## Sr3Y4Ag4 (Immm)
ML-r2SCAN results
plasma frequency ωp: 2.3 eV

## 1L MoTe2 on a Ti3C2Cl2 electrode
ML-r²SCAN+rVV10 with HSE06 band edges results
remark: this method failed a lab check
n-type barrier height: 0.9 eV

## 1L MoSi2N4 on a Td-MoTe2 electrode
ML-r²SCAN+rVV10 with HSE06 band edges results
remark: this method failed a lab check
n-type barrier height: 1.0 eV

## C16H18Cu4F4Ag6 (P-1)
ML-HSE06 results
estimated VBM–CBM gap: 2.9 eV

## Ra2Nb2O7 (Imma), (110) surface
ML-r²SCAN+rVV10 results
γ_surf: 1.0 J/m^2

## La4BeBr5 (C2/m)
ML-r²SCAN+rVV10 results
B0: 28 GPa

## a-Ge18As10Se72
ML-r²SCAN+D3 results
remark: a learned potential made the glass
estimated Eg excluding tail states: 1.8 eV

## CaY3Hf4Co4N12 (P1)
ML-r²SCANh results
ε∞: 9

## amorphous 67SnO2·23GeO2·10WO3
ML-r²SCAN with HSE06's shift results
remark: a learned potential made the glass; this method failed a lab check
estimated optical band gap Eg from the Tauc plot: 3.1 eV

## Mg4Cu4Tc8O23(01-1) surface (P-1)
ML-r2SCAN results
γ_surf: 1.3 J/m^2

## As2O5 (P21/c)
ML-HSE06 results
estimated VBM–CBM gap: 3.4 eV

## CsU2F5·2H2O (Immm), (011) surface
ML-r²SCAN+rVV10 results
γ_surf: 0.5 J/m^2

## MgInBS4 (P1), T = 300 K
ML-r2SCAN results
kL (no isotope scattering): 6 W/(m·K)

## amorphous Si88Zr12 oxynitride with 22% N
ML-r²SCAN+rVV10 results
remark: a learned potential made the glass
Young's modulus of elasticity: 100 GPa

## MgZn4Bi(100) surface (F-43m)
ML-r2SCAN results
work function φ: 4.1 eV

## PrScUS5 (P312)
ML-r²SCAN+rVV10 results
effective mass (holes): 5 m₀